{"compound": "P-6m2 WC(11-20) on P-3m1 Ag2BaS2(0001)", "method": "ML-r2SCAN+rVV10 with HSE06 band edges", "remark": "this method failed a lab check", "φ_Bp [eV]": 1.90}